Estimates for ideal, clean interfaces

With ML-predicted r²SCAN+rVV10, we obtain for Pm-3m LaMg(100) on P63/mcm Hf5Ge3(10-10) a work of separation (WoS) of 2.46 J m⁻². With ML-predicted r²SCAN+rVV10, we obtain for ScB2 (0001) on top of Ir (110) a work of separation (WoS) of 5.8 J m⁻². Calculations on Ti2AlN (10-10) on top of CoPt (001) with ML-predicted r²SCAN+rVV10 yield a work of separation (WoS) of 3.13 J m⁻². Calculations on Pm-3m YMg(110) on Pm-3m Sr3SnO(100) with ML-predicted r²SCAN+rVV10 yield a work of separation (WoS) of 1.43 J m⁻². With ML-predicted r²SCAN+rVV10, we obtain for I-42m V3S(110) on I4/mcm RbN3(001) (remark: this method failed a lab check: work of separation) a work of separation (WoS) of 0.98 J m⁻². With ML-predicted r²SCAN+rVV10, we obtain for CuAl2 (211) on top of LaMg (111) a work of separation (WoS) of 2.25 J m⁻². Calculations on Pnma NiSi(011) on Pnma BaCO3(001) with ML-predicted r²SCAN+rVV10 (remark: this method failed a lab check: work of separation) yield a work of separation (WoS) of 0.9 J m⁻². Calculations on SiC (100) [F-43m] on top of RbF (100) with ML-predicted r²SCAN+rVV10 yield a work of separation (WoS) of 0.29 J m⁻². Calculations on Fd-3m Si(110) on Cmcm Sr2Ta2O7(010) with ML-predicted r²SCAN+rVV10 yield a work of separation (WoS) of 0.96 J m⁻². Calculations on FeCo (110) on top of FeSe2 (101) with ML-predicted r²SCAN+rVV10 (remark: this method failed a lab check: work of separation) yield a work of separation (WoS) of 1.99 J m⁻². Calculations on FePt (001) on top of CoSn2 (100) with ML-predicted r²SCAN+rVV10 yield a work of separation (WoS) of 3.01 J m⁻². With ML-predicted r²SCAN+rVV10, we obtain for Ti3O (10-10) on top of Mo3Ge (100) a work of separation (WoS) of 4.51 J m⁻². With ML-predicted r²SCAN+rVV10, we obtain for Fe (110) on an ilmenite-structured ZnTiO3 (0001) substrate (remark: this method failed a lab check: a work of adhesion's change between two substrates) an interfacial cleavage energy of 1.38 J m⁻². Calculations on Pt2Si (100) on top of LaCu2 (10-11) with ML-predicted r²SCAN+rVV10 yield a work of separation (WoS) of 2.95 J m⁻². Calculations on Cu2HgSiS4 (010) on top of cubic CdSe (110) with ML-predicted r²SCAN+rVV10 yield a work of separation (WoS) of 0.51 J m⁻². Calculations on Fm-3m Rh(111) on Fm-3m Pd(111) with ML-predicted r²SCAN+rVV10 yield a work of separation (WoS) of 4.6 J m⁻². With ML-predicted r²SCAN+rVV10, we obtain for KLaS2 (0001) on top of Li3P (0001) a work of separation (WoS) of 0.59 J m⁻². With ML-predicted r²SCAN+rVV10, we obtain for Al (001) on a N-ended ε-Fe2N-structured Ta2N (−12−11) substrate (remark: this method has passed no lab check, and failed one on pairs that react) an interfacial cleavage energy of 2.75 J m⁻². With ML-predicted r²SCAN+rVV10, we obtain for Ce (001) on a B-type pentoxide-structured Ta2O5 (110) substrate (remark: this method failed a lab check: a work of adhesion's change between two substrates) an interfacial cleavage energy of 2.3 J m⁻². With ML-predicted r²SCAN+rVV10, we obtain for Pm-3m LaZn(110) on R-3c Ni3C(10-14) a work of separation (WoS) of 3.5 J m⁻². With ML-predicted r²SCAN+rVV10, we obtain for Lu (10-11) on top of YGe (001) a work of separation (WoS) of 2.14 J m⁻². Calculations on Pa-3 PdSb2(111) on P63/mmc Nb2GaC(0001) with ML-predicted r²SCAN+rVV10 yield a work of separation (WoS) of 3.36 J m⁻². With ML-predicted r²SCAN+rVV10, we obtain for cubic C (111) on top of InF3 (0001) a work of separation (WoS) of 0.8 J m⁻². Calculations on Hf (0001) on an orthorhombic perovskite-structured LaInO3 (100) substrate with ML-predicted r²SCAN+rVV10 (remark: this method failed a lab check: a work of adhesion's change between two substrates) yield an interfacial cleavage energy of 3.87 J m⁻².